Machine-learning estimates for known or invented materials

BaMg3O4 (Cmmm) / ML-r2SCAN / direction-averaged coefficient of linear thermal expansion (CLTE) at room temperature: 14.0 ppm/°C
Cd3ZnSe4 (I-42m) / ML-r²SCAN, quasi-harmonic to first order / mean linear thermal expansion coefficient at room temperature from r2SCAN: 5.5 ppm/°C
Ge2 La2 Y1 (C2/m) / ML-r2SCAN / direction-averaged coefficient of linear thermal expansion (CLTE) at room temperature: 10.7 ppm/°C
Al3 Au4 Mn1 (Immm) / ML-r²SCAN, quasi-harmonic to first order / mean linear thermal expansion coefficient at room temperature from r2SCAN: 15.9 ppm/°C
Si3 Ti1 (I4/mmm) / ML-r2SCAN / direction-averaged coefficient of linear thermal expansion (CLTE) at room temperature: 9.7 ppm/°C
Cu3 Sb1 (P1) / ML-r2SCAN / direction-averaged coefficient of linear thermal expansion (CLTE) at room temperature: 20.4 ppm/°C
As1 Co1 Re1 Si2 (I4mm) / ML-r²SCAN, quasi-harmonic to first order / mean linear thermal expansion coefficient at room temperature from r2SCAN: 7.5 ppm/°C
Ca6 O8 Sn1 (Fm-3m) / ML-r²SCAN, quasi-harmonic to first order / mean linear thermal expansion coefficient at room temperature from r2SCAN: 10.6 ppm/°C
Co1 Fe19 Ir6 Sc9 (C2/m) / ML-r²SCAN, quasi-harmonic to first order / mean linear thermal expansion coefficient at room temperature from r2SCAN: 8.5 ppm/°C
As1 Pd5 Y1 (P4/mmm) / ML-r²SCAN, quasi-harmonic to first order / mean linear thermal expansion coefficient at room temperature from r2SCAN: 12.5 ppm/°C
F1 N1 Pu1 (R-3m) / ML-r²SCAN, quasi-harmonic to first order / mean linear thermal expansion coefficient at room temperature from r2SCAN: 10.7 ppm/°C
Li1 P3 (R-3m) / ML-r²SCAN, quasi-harmonic to first order / mean linear thermal expansion coefficient at room temperature from r2SCAN: 26.6 ppm/°C
YCuLu (P-62m) / ML-r2SCAN / direction-averaged coefficient of linear thermal expansion (CLTE) at room temperature: 11.9 ppm/°C
Si1 V1 (P213) / ML-r2SCAN / direction-averaged coefficient of linear thermal expansion (CLTE) at room temperature: 7.8 ppm/°C
As2 Mn1 Sn7 (I4/mmm) / ML-r²SCAN, quasi-harmonic to first order / mean linear thermal expansion coefficient at room temperature from r2SCAN: 17.5 ppm/°C
Al6 N1 V6 (Fd-3m) / ML-r2SCAN / direction-averaged coefficient of linear thermal expansion (CLTE) at room temperature: 8.8 ppm/°C